Estimates from a network trained on simulations for possibly hypothetical materials

Ba3TeSe2 in #164 / ML-r²SCAN+rVV10 / Young's modulus: 55 GPa
WCsO3F in #174 / ML-DFT (r2SCAN) / Young's modulus: 51 GPa
Ru3Fe2Zr in #65 / ML-DFT (r2SCAN) / Young's modulus: 256 GPa
HgBi2Se2S2 in #146 / ML-DFT (r2SCAN) / Young's modulus: 36.3 GPa